Estimates, from a fitted model

For each compound: ML-estimated bulk modulus [GPa]; ML-estimated formation enthalpy [eV/atom]
Ti3Si0.7Ge0.3C2, 180 -0.90
Bi2PdSe5, 39 -0.31
Li3B5Al9, 90 -0.18
S0.2Co0.8O, 120 -1.30
Cs4P2S4O3 (Pnma), 16 -1.77
PSiS, 22 -0.54
Er2Si3.97Hf0.03N6C, 170 -1.42
terbium aluminum germanide (TbAlGe), 80 -0.70
zinc aluminum indium nitride (Zn2.73Al0.135In0.045N2), 150 -0.23
HgSe0.92S0.08, 56 -0.23
intermetallic NdAlNi4, 130 -0.49
Zn15Te12Cl10O34, 35 -1.41
copper germanide (Cu6Ge5), 110 -0.02
Ga0.1In0.9As, 60 -0.30
intermetallic LaNi2Bi2 (I4/mmm), 77 -0.48
Sc2Be3Ge6O18, 150 -2.55